ML estimates for possibly hypothetical materials (not first-principles results)

Q: What does ML-r2SCAN+rVV10 give for the TiS2–1L WSe2 interface?
A: The ideal work of separation (unrelaxed) is 0.31 J m-2.

Q: What does ML-r2SCAN+rVV10 give for the Ni(111)–1L PdSe2 interface?
A: The ideal work of separation (unrelaxed) is 2.60 J m-2.

Task: estimate the ML-r2SCAN+rVV10 result for monolayer Sb2Te3 on ZrN(100).
Answer: ideal work of separation (unrelaxed) 1.27 J m-2

Q: What does ML-r2SCAN+rVV10 give for monolayer α-In2Se3 (tetrahedral In down) on Pd(110)?
A: The ideal work of separation (unrelaxed) is 1.66 J m-2.

Q: What does ML-r2SCAN+rVV10 give for the Hf(0001)–1L SnSe interface?
A: The ideal work of separation (unrelaxed) is 4.06 J m-2.

Q: What does ML-r2SCAN+rVV10 give for the NbS2–1L MoSe2 interface?
A: The ideal work of separation (unrelaxed) is 0.36 J m-2.

Q: What does ML-r2SCAN+rVV10 give for the CoSi2(110)–1L BiOI interface?
A: The ideal work of separation (unrelaxed) is 0.32 J m-2.

Task: estimate the ML-r2SCAN+rVV10 result for monolayer GeSe on Ru(0001).
Answer: ideal work of separation (unrelaxed) 2.51 J m-2

Q: What does ML-r2SCAN+rVV10 give for the VSe2–1L ZrNCl interface?
A: The ideal work of separation (unrelaxed) is 0.24 J m-2.

Q: What does ML-r2SCAN+rVV10 give for the RuO2(110)–1L SnSe2 interface?
A: The ideal work of separation (unrelaxed) is 0.38 J m-2.

Task: estimate the ML-r2SCAN+rVV10 result for monolayer HfS2 on TiTe2.
Answer: ideal work of separation (unrelaxed) 0.25 J m-2

Task: estimate the ML-r2SCAN+rVV10 result for the Cr(110)–1L phosphorene interface.
Answer: ideal work of separation (unrelaxed) 5.05 J m-2

Q: What does ML-r2SCAN+rVV10 give for the RuO2(110)–1L ZrSe2 interface?
A: The ideal work of separation (unrelaxed) is 0.33 J m-2.

Q: What does ML-r2SCAN+rVV10 give for the V(110)–1L MoSSe (S side down) interface?
A: The ideal work of separation (unrelaxed) is 2.48 J m-2.

Q: What does ML-r2SCAN+rVV10 give for the In(101)–1L ZrSe2 interface?
A: The ideal work of separation (unrelaxed) is 0.55 J m-2.

Q: What does ML-r2SCAN+rVV10 give for monolayer Sb2Te3 on WSi2(110)?
A: The ideal work of separation (unrelaxed) is 1.38 J m-2.